Surrogate-model predictions

[ML-estimated r²SCAN+rVV10] P63/mmc Cd(10-10) on P6/mmm VB2(10-11): W_sep = 1.5 J m⁻²
[ML-estimated r²SCAN+rVV10] Cd(0001) on Ta-ended tungsten carbide-type TaN(10−12) (remark: this method has passed no lab check, and failed one on pairs that react): W_sep = 2.7 J m⁻²
[ML-estimated r²SCAN+rVV10] P63/mmc Tb(10-11) on Fd-3m MgCu2(100): W_sep = 2.8 J m⁻²
[ML-estimated r²SCAN+rVV10] Ag(110)/VH2(110): W_sep = 2.2 J m⁻²
[ML-estimated r²SCAN+rVV10] CuInO2(01-12)/DyNiSb(100): W_sep = 2 J m⁻²
[ML-estimated r²SCAN+rVV10] β-W(111)/Ti8C5(0001): W_sep = 5.3 J m⁻²
[ML-estimated r²SCAN+rVV10] LaSn3(110)/tetragonal BaTiO3(110) (remark: this method failed a lab check: work of separation): W_sep = 1.3 J m⁻²
[ML-estimated r²SCAN+rVV10] Bi(01-12)/Pt3Ge2(100): W_sep = 1.9 J m⁻²
[ML-estimated r²SCAN+rVV10] Pt(111) on YF3(001) (remark: this method failed a lab check: a work of adhesion's change between two substrates): W_sep = 0.6 J m⁻²
[ML-estimated r²SCAN+rVV10] Ru(10-10)/SnO(001) (remark: this method failed a lab check: work of separation): W_sep = 2 J m⁻²
[ML-estimated r²SCAN+rVV10] hexagonal Co(0001)/CaBr2(010) (remark: this method failed a lab check: work of separation): W_sep = 0.7 J m⁻²
[ML-estimated r²SCAN+rVV10] Zr5Te4(110)/NbAs2(001): W_sep = 1.5 J m⁻²
[ML-estimated r²SCAN+rVV10] P-62m Pt2Ge(10-10) on Fm-3m YSb(100): W_sep = 2 J m⁻²
[ML-estimated r²SCAN+rVV10] hexagonal La(0001)/Ba2MgWO6(111) (remark: this method failed a lab check: work of separation): W_sep = 1.7 J m⁻²
[ML-estimated r²SCAN+rVV10] Ta2C(10-10)/NaScO2(10-14) (remark: this method failed a lab check: work of separation): W_sep = 2.1 J m⁻²
[ML-estimated r²SCAN+rVV10] R-3m Ti5Al2C3(0001) on Pm-3m TlCl(110) (remark: this method failed a lab check: work of separation): W_sep = 1.9 J m⁻²
[ML-estimated r²SCAN+rVV10] CaAgP(10-10)/RuGa2(001): W_sep = 2.3 J m⁻²
[ML-estimated r²SCAN+rVV10] Fm-3m K2PdCl6(100) on I4/mmm PbF4(001): W_sep = 0.2 J m⁻²
[ML-estimated r²SCAN+rVV10] Fd-3m Si(111) on P3m1 CuScS2(11-20): W_sep = 1.5 J m⁻²
[ML-estimated r²SCAN+rVV10] Fm-3m TiC(100) on Fd-3m YNi2(100): W_sep = 3.1 J m⁻²
[ML-estimated r²SCAN+rVV10] HgIn(01-12)/hexagonal MoTe2(0001) (remark: this method failed a lab check: work of separation): W_sep = 0.5 J m⁻²
[ML-estimated r²SCAN+rVV10] Pm-3m NiAl(110) on I4/mmm TiGa3(101): W_sep = 2.9 J m⁻²
[ML-estimated r²SCAN+rVV10] Fd-3m ZnCr2O4(100) on Cmce BaSiN2(010): W_sep = 1.1 J m⁻²
[ML-estimated r²SCAN+rVV10] I4/m Ti4O5(001) on Pm-3m RuAl(100): W_sep = 5.3 J m⁻²
[ML-estimated r²SCAN+rVV10] NaHoS2(10-14)/KF(100): W_sep = 0.4 J m⁻²
[ML-estimated r²SCAN+rVV10] Fm-3m Ir2P(110) on C2/m As2Te3(201) (remark: this method failed a lab check: work of separation): W_sep = 1.6 J m⁻²
[ML-estimated r²SCAN+rVV10] P63/mmc Mg(0001) on Pm-3m NbIr3(110): W_sep = 4 J m⁻²
[ML-estimated r²SCAN+rVV10] Y(0001) on ScB2(10−11) (remark: this method has passed no lab check, and failed one on pairs that react): W_sep = 2.7 J m⁻²
[ML-estimated r²SCAN+rVV10] Cs(110)/SrCN2(01-12) (remark: this method failed a lab check: work of separation): W_sep = 0.4 J m⁻²
[ML-estimated r²SCAN+rVV10] Pd2Ge(11-21)/BiNbO4(010) (remark: this method failed a lab check: work of separation): W_sep = 0.9 J m⁻²
[ML-estimated r²SCAN+rVV10] Ru5Si3(110)/ZnSnP2(110) (remark: this method failed a lab check: work of separation): W_sep = 3 J m⁻²
[ML-estimated r²SCAN+rVV10] PrMg2(111)/RuAl(110): W_sep = 3.1 J m⁻²